Approximate values: calculated results with some random noise added.

For V_Ta-mediated Pd_Ta diffusion in bcc Ta, the approximate r2SCAN peak energy of the highest guest-atom jump is about 1.7 eV.
For the peak energy of the highest guest-atom jump for In migration by the vacancy mechanism in Y2O3 (Ia-3, bixbyite, on Y's site, paired with a vacancy of Y, charge -3), the approximate HSE06 value is 1.92 eV.
For the peak energy of the highest guest-atom jump of V_Ti-mediated Re_Ti diffusion in C54 TiSi₂ (remark: In r2SCAN the search met a form with two or more host atoms on other elements' sites, 1.6 eV under the path's top), approximate r2SCAN yields about 5.1 eV.
The approximate r2SCAN peak energy of the highest guest-atom jump for V_B-mediated In_B diffusion in zinc-blende BAs (q = -3) (remark: The r2SCAN search in 216 sites also met a path whose top is at only about 3.4 eV) is 1.10 eV.
The peak energy of the highest guest-atom jump for V_Ga-mediated Be_Ga diffusion in β-Ga₂O₃ (q = -4) (remark: The guest and the vacancy have formal charges of one sign, so they may repel, and be kept together only by the definition), according to approximate r2SCAN, is 1.35 eV.
The peak energy of the highest guest-atom jump for V_C-mediated S_C diffusion in diamond-cubic C (q = 0) (remark: The program warned of excitonic_instability at the lowest form or on the highest hop, so an electronic state may not be the lowest), according to approximate r2SCAN, is 8.23 eV.
Question: For V_Ga-mediated Sn_Ga diffusion in GaP (q = -2), what is the peak energy of the highest guest-atom jump in approximate HSE06? Answer: 1.3 eV.
